## RuIr2Ge7 (space group I4/mmm), (111) surface
ML-RPBE results
E_ads(S) from RPBE: -0.48 eV

## GaZr3N5 (space group Cmc21)
ML-r2SCAN results
predicted energy band gap: 1.05 eV

## LiVSiO4 (space group P4122)
ML-r2SCAN+U results
shear modulus of elasticity: 107 GPa

## CuBi₂KTe₄ (space group Cmc2₁), Zr dopant on a Bi site (Zr_Bi)
ML-r2SCAN with HSE06 band edges results
remark: further charges may be stable
E(0/-) - E_VBM: 1.00 eV

## SiBHfOxNy glass (Si:B:Hf = 67:25:8, O:N = 90:10)
ML-r2SCAN+rVV10 results
remark: a learned potential made the glass
formation energy per atom (E_form): -2.70 eV atom⁻¹

## AgPd (011̄2) (space group R3̄m)
ML-r2SCAN results
adsorption energy of OOH calculated with the r²SCAN functional: 3.89 eV

## Mg2Be10AlP9 (space group Fddd)
ML-r2SCAN results
hole eff. mass: 0.51 m₀

## TaHf₆N₈ (space group Fm3̄m), Ta and Hf on each other's sites, charge: 0
ML-r2SCAN results
antisite pair formation energy (nearby sites): -0.22 eV

## TiNa₂Te₃ (space group P1̄)
ML-r2SCAN+rVV10 results
compression modulus: 24.2 GPa

## ZnTe (space group F-43m), Zn migration by the interstitial mechanism, charge: 2, path: the easiest
ML-HSE06 on a learned potential's paths results
barrier height for migration: 0.39 eV

## HfMg2PdPt2Rh2 (space group P4/mmm), neutral Mg vacancy, Mg-rich
ML-r2SCAN results
formation energy E_f: 3.36 eV

## CdZnSr₂S₄ (space group I4̄2m), Cd and Zn on each other's sites, charge: 0
ML-r2SCAN results
antisite pair formation energy (nearby sites): -0.09 eV

## interface between Na(110) and β-NaFeO2-structured LiGaO₂(010)
ML-r2SCAN+rVV10 results
remark: this method failed a lab check
ideal work of separation (W_sep): 0.95 J m⁻²

## B₀.₁₄Se₀.₆₇S₀.₁₉ glass
ML-r2SCAN with HSE06's shift results
remark: a learned potential made the glass; this method failed a lab check
predicted Tauc gap: 1.65 eV

## Be₃LiNaO₄ (space group I4/m), neutral O vacancy (V_O), O-rich
ML-HSE06 results
formation energy E_f: 7.18 eV

## Ga₃InSe₄ (space group Pnma), at 300 K
ML-r2SCAN+rVV10 results
lattice thermal conductivity without isotope scattering: 5.5 W m-1 K-1

## SnZrS₃ (space group Pnma), Ru dopant on a Zr site (Ru_Zr), in the growth that favours it most
ML-r2SCAN+rVV10 with HSE06 band edges results
remark: further charges may be stable
defect formation energy with EF halfway between the VBM and CBM: 1.28 eV

## ZrAlMnO₅ (space group Cmc2₁)
ML-r2SCAN+U+rVV10 results
hole eff. mass: 4.4 m₀

## Cs₂NaLaB₂O₆ (space group Pbcm)
ML-r2SCAN results
predicted energy band gap: 4.39 eV

## PdLi₂P₂O₇ (space group Imma)
ML-r2SCAN results
remark: without LO-TO splitting
highest optical phonon frequency at Γ: 1195 cm⁻¹

## a-TbNdO₃/GaN interface
ML-r2SCAN with hybrid band edges results
remark: a learned potential made the glass; this method failed a lab check; 4f levels left out
conduction band discontinuity (TbNdO₃ relative to GaN): 1.33 eV

## Sc2Pd4As3P (space group P-4m2)
ML-r2SCAN results
free-carrier plasma frequency: 3.62 eV

## Al₅Sc₁₀Ge₇ (space group P312)
ML-r2SCAN results
remark: without LO-TO splitting
highest optical phonon frequency at Γ: 347 cm⁻¹

## Co₃CuLi₅Si₃O₁₂ (010) (space group Pc)
ML-RPBE results
E_ads(H) from RPBE: 0.09 eV

## glassy Fe₀.₆Ta₀.₁₉Si₀.₁₆P₀.₀₅
ML-r2SCAN results
remark: a learned potential made the glass; the modulus is about 15% above a fully relaxed glass's
E: 163 GPa

## AgCaSr₂Ba₂ (space group P4/mmm)
ML-r2SCAN results
shear modulus of elasticity: 8.3 GPa

## ZnAu₆Ni₅ (space group P1)
ML-r2SCAN results
predicted energy band gap: 0.00 eV

## PbI₂ monolayer/Co(0001) interface
ML-r2SCAN+rVV10 results
Wad (unrelaxed): 0.59 J m⁻²

## Pt₄Gd₃ (space group R3̄)
ML-r2SCAN, quasi-harmonic to first order results
direction-averaged linear expansion coefficient αL(300 K) computed with the r2SCAN functional: 11.3 10⁻⁶/K

## a-Sc₀.₈Ta₀.₂O₁.₇/WSe₂ monolayer interface
ML-r2SCAN with hybrid band edges results
remark: a learned potential made the glass; this method failed a lab check
conduction band discontinuity (Sc₀.₈Ta₀.₂O₁.₇ relative to WSe₂): 1.57 eV

## a-La₀.₇Ta₀.₃O₁.₈₅/SiGe interface
ML-r2SCAN with hybrid band edges results
remark: a learned potential made the glass; this method failed a lab check
conduction band discontinuity (La₀.₇Ta₀.₃O₁.₈₅ relative to SiGe): 2.19 eV

## NaAgZrPo2S (space group P21/m)
ML-r2SCAN+rVV10 results
predicted energy band gap: 0.04 eV